Values estimated by a neural network

[ML-DFT (r2SCAN)] Sc₄WGe₃ [P6̄m2], (0001)-oriented surface: energy of nitrogen adsorption with the regularized-restored SCAN (r²SCAN) functional = -2.44 eV
[ML-DFT (r2SCAN)] BaMg₄In [Pnma]: predicted energy band gap = 0.00 eV
[ML-RPBE] Sc₁₀S₁₉ [P3₁12], (21̄1̄1)-oriented surface: RPBE adsorption energy of H = -0.32 eV
[ML-DFT (r2SCAN)] ScGa₇O₁₂ [P1̄]: static εr = 11.7
[ML-DFT (r2SCAN)] Ni₂Pd₇Te [P3̄], (101̄1)-oriented surface: vacuum work function = 4.65 eV
[ML-hybrid DFT (HSE06)] KBa₃PaO₆ [R3̄c]: electronic part of the relative permittivity (εel) = 3.50
[ML-DFT (r2SCAN)] Ni₂Y₂Ge₂O [I4/mmm]: B0 = 114 GPa
[ML-r2SCAN on a learned potential's paths] CuTiVO6 [Cmmm], Cu migration by the vacancy mechanism, charge: 2, path: the easiest: migration energy barrier = 1.73 eV